Crystal	Theory	Remark	Ideal work of separation [J/m^2]
OsO₂(110) (rutile structure)–Ni(111) interface	ML-r2SCAN+rVV10	this method failed a lab check	2.55
LaInO₃(001) (orthorhombic perovskite structure)–V(110) interface	ML-r2SCAN+rVV10	this method failed a lab check	3.66
Sc(0001) on Ti-ended Ti3AlC2(0001) (312 MAX structure)	ML-r2SCAN+rVV10	this method failed a lab check	3.36
TaC(001) (rock salt structure)–AgMg(110) interface	ML-r2SCAN+rVV10	this method failed a lab check	1.65
Cu(111) on SiO2(001) (α-cristobalite structure)	ML-r2SCAN+rVV10	this method failed a lab check	1.62
Re(0001) on SrMoO4(001) (scheelite structure)	ML-r2SCAN+rVV10	this method failed a lab check	1.08
HfN(001) (rock salt structure)–Cu₃Au(111) interface	ML-r2SCAN+rVV10	this method failed a lab check	2.72
WO₂(111) (tugarinovite structure)–TiN(001) interface	ML-r2SCAN+rVV10	this method failed a lab check	1.72